## amorphous (GeO2)0.82(ZrO2)0.18
ML-r2SCAN+rVV10 results
remark: a learned potential made the glass
density: 3.98 g/cc

## amorphous Ga17As51Se32 (at.%)
ML-r2SCAN+rVV10 results
remark: a learned potential made the glass
density: 4.75 g/cc

## amorphous Ta26B21P53 (at.%)
ML-r2SCAN results
remark: a learned potential made the glass
density: 7.64 g/cc

## amorphous As42Sb12Te25Se21 (at.%)
ML-r2SCAN+rVV10 results
remark: a learned potential made the glass
density: 5.15 g/cc

## amorphous (Al2O3)0.444(TeO2)0.317(La2O3)0.143(SiO2)0.095
ML-r2SCAN+rVV10 results
remark: a learned potential made the glass
density: 4.40 g/cc

## amorphous (ZnO)0.503(GeO2)0.45(In2O3)0.047
ML-r2SCAN+rVV10 results
remark: a learned potential made the glass
density: 5.13 g/cc

## amorphous (In2O3)0.274(SiO2)0.497(ZrO2)0.229
ML-r2SCAN+rVV10 results
remark: a learned potential made the glass
density: 4.81 g/cc

## amorphous La39Si27Sr25Cu9 oxide
ML-r2SCAN+rVV10 results
remark: a learned potential made the glass
density: 4.97 g/cc